Properties predicted by machine learning for real and hypothetical materials

ML-r²SCAN+rVV10 gives R-3m RbDyO2(10-11) on Pbam PbZrO3(011) (remark: this method failed a lab check) an interfacial work of separation of 1.31 J/m^2.